Surrogate-model predictions

Crystal & Functional & Remark & Ideal work of separation [J/m^2] \\
\hline
ScPt$_{3}$ (111) [Pm$\bar{3}$m]/SiS$_{2}$ (100) [Ibam] & ML-r2SCAN+rVV10 & this method failed a lab check: work of separation & 0.58 \\